Properties predicted by machine learning (not calculations).

We ran ML-HSE06 with spin–orbit coupling on In0.9375Al0.0625As0.9375Sb0.0625/Hg0.125Zn0.625Cd0.25S0.1875Te0.8125 on a (001) Hg0.1875Zn0.25Cd0.4375Mg0.125Te substrate (remark: this method failed a lab check) and found that its valence band offset of In0.9375Al0.0625As0.9375Sb0.0625 with respect to Hg0.125Zn0.625Cd0.25S0.1875Te0.8125 is 0.18 eV.